Estimates, from a fitted model

For each compound: ML-estimated ionization energy [electron volts]; ML-estimated band gap [eV]
CH5N2GeI3: 5.56 1.81
NiLiRb2F6: 7.19 2.59
AgNa2P: 3.33 1.24
TiH6NCl3C: 6.96 2.65
Mg4LaRbSb4: 3.93 0.80
Si1.17Ge0.83N2: 5.91 3.40
Sr0.96Ca0.04O: 4.66 5.70
Te2S5: 5.94 1.95
SnB3F11: 9.45 6.56
Hg3Ba2I6Cl4: 7.17 3.12
AuScSe2: 5.87 1.30
Al0.1Ga1.9AsSb: 5.07 0.89
CoCClN: 7.00 3.04
SnBr: 5.47 1.49
N0.8Ga0.2: 6.63 4.25
InMg3As3: 4.92 1.21